{"formula": "orthorhombic YRhO3", "sg": "Cmcm", "xc": "ML-r2SCAN", "predicted change in band gap per unit volumetric strain [eV]": -1.9}